Provenance: each value below was estimated by a machine-learned model emulating the named method, and none was calculated or measured. Some random noise has been added.

Checked the ML-estimated r2SCAN+rVV10 relaxed adhesion energy (work per area to split the interface, minimized over which surface keeps the impurity) for an overlayer of Rh(111) on corundum-type Al2O3(0001) with a sheet density of 2.6e14 P atoms per cm² at the buried interface (remark: this method failed a lab check: a work of adhesion's change between two substrates) and got 1.4 J/m².
Within ML-estimated r2SCAN+rVV10, the relaxed adhesion energy (work per area to split the interface, minimized over which surface keeps the impurity) for an interface holding Mg at an areal density of 9.4 nm^-2 between Cu(001) and TiSi-ended Mn5Si3-type Ti5Si3(0001) (remark: this method has passed no lab check, and failed one on pairs that react) comes to 2.5 J/m2.
The ML-estimated r2SCAN value of the work of separation (relaxed separated slabs minus the joined interface, per unit area, with the impurity on its preferred side) for FeB-type HfSi(111) coated with TiN(001), with 3.1e14 atoms/cm² of Cl at the boundary (remark: not checked against measurements) is about 0.28 J/m².
Note on the La(111)/Hf-ended aluminium diboride-type HfB2(0001) boundary decorated with an amount of Si equivalent to 1.17 ML (remark: not checked against measurements): relaxed film-substrate work of separation with ML-estimated r2SCAN is 3.4 J/m².
Next is the Sn(100)/β-YF3-type YF3(001) stack with Cr at a dose of 5.7e14 cm^-2 between the layers (remark: this method failed a lab check: a work of adhesion's change between two substrates), where ML-estimated r2SCAN+rVV10 puts the work of separation (relaxed separated slabs minus the joined interface, per unit area, with the impurity on its preferred side) at 0.70 J/m².
For a layer of Ti(0001) on a substrate of Bi2O3(-101) (bismite structure) with Cl at 0.20 monolayer coverage sandwiched between them (remark: not checked against measurements), we find the ML-estimated r2SCAN relaxed interfacial work of separation to be 4.0 J/m2.
We consider the Na(110)/litharge-type SnO(001) interface after the addition of 3.5 atoms of Al per square nanometre (remark: not checked against measurements), for which the ML-estimated r2SCAN relaxed film-substrate work of separation is 0.4 J/m2.
The ML-estimated r2SCAN result for the interfacial work of separation (both surfaces relaxed, impurity retained by the one that binds it more strongly) of Nb(110) in contact with LiTaO3(10-10) (lithium niobate structure) across an interface containing a sheet density of 5.0e14 Al atoms per cm² (remark: not checked against measurements) is 1.2 J/m².
The ML-estimated r2SCAN number for the work of separation after relaxation of the Al(111)/Li2O(111) (antifluorite structure) interface after the addition of B at 1 monolayer coverage (remark: not checked against measurements) is 1.06 J/m².
The ML-estimated r2SCAN+rVV10 prediction for the relaxed work of separation (impurity left on the energetically preferred surface) of a film of Au(001) on polar orthorhombic hafnia-type ZrO2(210) with Si at an areal density of 6.0 nm^-2 at the interface (remark: this method failed a lab check: a work of adhesion's change between two substrates) is 1.7 J/m2.
The relaxed separation work for the interface between Mo(110) and Si-ended FeSi-type CoSi(111) containing Si at an areal density of 2.0 nm^-2 (remark: not checked against measurements), according to ML-estimated r2SCAN, is 3.3 J/m2.
The predicted interfacial work of separation for the interface between TiN(001) and BaO-ended cubic perovskite-type BaTiO3(001) containing Mn impurities at 5.0e14 cm⁻² (remark: not checked against measurements), using ML-estimated r2SCAN, is about 0.8 J/m2.
With exchange and correlation described by ML-estimated r2SCAN+rVV10, the relaxed film-substrate work of separation for Mg-ended KMgF3(001) (cubic perovskite structure) covered first with S at 0.44 monolayer coverage and then with RuAl(110) (remark: this method failed a lab check: a work of adhesion's change between two substrates) is 0.41 J/m².
We consider a film of CuPd(110) on zircon-type YVO4(100) with 7.9 atoms/nm² of F at the interface (remark: not checked against measurements), for which the ML-estimated r2SCAN relaxed separation work (lower of the values for leaving the impurity on the film or on the substrate) is 0.7 J/m2.
The ML-estimated r2SCAN+rVV10 functional places the separation energy per unit area (after relaxation, impurity kept on the side that minimizes the energy) for a layer of Co(0001) on a substrate of In2O3(01-12) (corundum structure) with 1.3e15 B atoms per square centimetre sandwiched between them (remark: this method failed a lab check: a work of adhesion's change between two substrates) at 2.29 J/m².
